Learned estimates of DFT results for possibly hypothetical materials (not calculations):

ML-HSE06 on a learned potential's paths run on BiP₃S₆ [R3̄m], S diffusion via vacancies, ion charge: -2, path: the easiest finished: migration energy = 0.80 eV
ML-r²SCAN+rVV10 run on RuGa₂ (001) on an InGaO₃ (0001) substrate (remark: this method failed a lab check) finished: work of separation = 1.40 J m-2
ML-r²SCAN+rVV10 run on amorphous Sn₇₃Te₂₁In₆ (remark: a learned potential made the glass) finished: ΔE_form = 0.02 eV atom⁻¹
ML-r²SCAN run on W2FeRh [Fm-3m], (211) surface finished: vacuum work function = 4.43 eV
ML-r²SCAN+rVV10 run on Rh(111) on Sr-ended SrMoO3(001) (cubic perovskite structure) (remark: this method failed a lab check) finished: work of separation = 1.61 J m-2
ML-r²SCAN+rVV10 with HSE06 band edges run on monolayer WSi₂N₄/IrO₂ (110) (remark: this method failed a lab check) finished: φBn = 2.16 eV
ML-r²SCAN+rVV10 run on Pb2ZrO4 [Pbam], (201) surface finished: ionization potential (IP) = 5.04 eV
ML-HSE06 run on Sr3Ca2Y6Cl4F40 [P1] finished: estimated band-gap energy = 5.02 eV
ML-r²SCAN run on Er₃Si₅/F-terminated diamond (110) interface finished: interface energy E_int = -4.43 J m-2
ML-r²SCAN run on RbSr₂AsI₂(001) surface [P1̄] finished: surface energy = 0.18 J m-2
ML-r²SCAN run on Hf2Ga2GeMoPt7 [P-6m2], (11-22) surface finished: surface energy = 1.80 J m-2
ML-r²SCAN run on KCuThS₃ [Cmcm], at T = 300 K finished: lattice thermal conductivity without isotope scattering = 1.81 W m-1 K-1
ML-HSE06 + SOC run on GaAs/Hg0.1875Zn0.5625Mg0.25Se on In0.018Ga0.982As(110) (remark: this method failed a lab check) finished: CBO (Hg₀.₁₈₇₅Zn₀.₅₆₂₅Mg₀.₂₅Se − GaAs) = -0.21 eV
ML-r²SCAN run on Y₄CNS₂ [P3̄m1] finished: estimated band-gap energy = 0.00 eV
ML-HSEsol run on In₃₂Te₃₁SeS₁₆ [Cm] finished: estimated band-gap energy = 1.69 eV
ML-r²SCAN+rVV10 with HSE06 band edges run on Ag(001) on B2O3(01−11) (trigonal boria structure) finished: φBn = 2.72 eV
ML-r²SCAN+rVV10 run on Sn₃GeTe₂Se₆ [R3̄m] finished: estimated band-gap energy = 0.00 eV
ML-r²SCAN run on Nb, isolated Cu impurity finished: enthalpy of dissolution of the solute from its elemental form = 0.46 eV
ML-r²SCAN+rVV10 run on C₇H₂₄NNaO₅S₂ [P1̄] finished: CBM effective mass = 2.63 m_0
ML-r²SCAN run on Hf₁₂RhSe₈ [I4₁md] finished: K0 = 109 GPa
ML-r²SCAN run on V₂CoAl₃(213̄0) surface [P6₃/mmc] finished: vacuum work function = 4.17 eV
ML-r²SCAN run on LaYTh₁₀(110) surface [Cmmm] finished: surface energy = 1.16 J m-2
ML-r²SCAN run on Cu2RuGa [P63/mmc], (11-20) surface finished: surface energy = 1.65 J m-2
ML-r²SCAN run on amorphous Se₅₂Si₂₇Te₁₆Sn₅ (remark: a learned potential made the glass) finished: dielectric constant κ (static) = 8.5